Values estimated by a neural network for materials that may not exist (not first-principles results).

According to ML-r2SCAN meta-GGA, triclinic VBe15ZrBaO19 (P1, no. 1) has a CBM effective mass of 5.1 m_0.